# A fitted model's guesses for materials that may not exist (not simulated directly)

Calculations on Ho4FeO (space group F-43m) with ML-r²SCAN yield a plasma frequency of 0.95 eV.

With ML-r²SCAN, we obtain for Ba₃Sc₅ (space group #65) a plasma frequency of 1.75 eV.

With ML-r²SCAN, we obtain for MgZn6Cu2Si (space group R-3m) a plasma frequency of 5.70 eV.

Calculations on In₃Nb₄Zn (space group #12) with ML-r²SCAN yield a plasma frequency of 3.59 eV.

With ML-r²SCAN, we obtain for N5Sn2 (space group Ibam) a plasma frequency of 2.91 eV.

With ML-r²SCAN, we obtain for As₃Hf₄Si₉Te₁₂V₈ (space group #8) a plasma frequency of 1.50 eV.

Calculations on AlCa₃Sr (space group #107) with ML-r²SCAN yield a plasma frequency of 2.41 eV.

With ML-r²SCAN, we obtain for Be₉CoSi₂V (space group #140) a plasma frequency of 2.78 eV.

Calculations on Ir₂Pd₃Ti₄ (space group #12) with ML-r²SCAN yield a plasma frequency of 2.73 eV.

Calculations on La₅Mn₆Sc₂Sn₇ (space group #187) with ML-r²SCAN yield a plasma frequency of 1.34 eV.

Calculations on CoIrUV₂ (space group #71) with ML-r²SCAN yield a plasma frequency of 2.96 eV.

With ML-r²SCAN, we obtain for SrScAuSi3 (space group Fmmm) a plasma frequency of 3.09 eV.